None of the values below was calculated or measured; each is a machine-learned estimate of what the named method would yield. Some random noise has been added.

The ML-r2SCAN+rVV10 result for the separation energy per unit area (after relaxation, impurity kept on the side that minimizes the energy) of the In(101)/Mo2N(100) (anti-anatase structure) interface after the addition of 0.86 ML of B (remark: this method has passed no lab check, and failed one on pairs that react) is 1.4 J/m2.
Property: pair dissociation energy (energy needed to split the neutral pair into isolated neutral defects); system: the first-neighbour pair formed by the In_Ge substitutional defect and a single Sb atom replacing Ge in SiGe (F-43m); ML-HSE06 value: about 1.6 eV.
Density functional theory with ML-r2SCAN puts the relaxed film-substrate work of separation for LaInO3(100) (orthorhombic perovskite structure) covered first with 4.3 atoms/nm² of H and then with V(110) (remark: not checked against measurements) at 2.7 J/m².
According to ML-r2SCAN, the segregation energy (dopant energy at the best interface site minus that inside the semiconductor) for the Bi-on-Si substitution at the boundary between Si(001) and a film of RuO2 (remark: an idealized interface) equals -1.47 eV.
The ML-r2SCAN result for the segregation energy (negative when the best interface site is more stable than a site inside the semiconductor) of a single Pd interstitial in the interfacial region of Zr3Cu4Si2 (relaxed from COD 1539121)/Si(110) (remark: an idealized interface) is about -1.82 eV.
As for a single O vacancy next to the Cu_Hf substitutional defect in monoclinic HfO2 (remark: all defects neutral), the pairwise binding energy with ML-HSE06 comes out at 6.2 eV.
